Estimated by a model fitted to DFT

surrogate r2SCAN+rVV10 gives P6/mmm HfB2(10-11) on Pmmn TaNi3(100) a work of separation of 4.38 J/m2.